Estimated by a model fitted to DFT

Calculations on Pd2Si(11-21) on top of La10Si8O3(10-10) with ML-r2SCAN+rVV10 yield an ideal work of separation of 2.56 J m⁻².
With ML-r2SCAN+rVV10, we obtain for WO3(010) with an Au(001) overlayer (remark: this method failed a lab check: a work of adhesion's change between two substrates) an ideal work of separation of 0.42 J m⁻².